Q: What does ML-r2SCAN give for hexagonal Ti$_{3}$C$_{2}$As [P6$_{3}$/mmc, hexagonal]?
A: The resistivity times mean free path along best axis is 10.2 ×10⁻¹⁶ Ω m².